| Formula | Symmetry | Method | Result |
|---|---|---|---|
| SrLa2GaN | P4/mmm | ML-r²SCAN+rVV10 | reflectivity (650 nm) 48.9 % |
| Au4CuMn | P4/mmm | ML-r2SCAN | SOC-corrected cohesive energy 3.74 eV atom⁻¹ |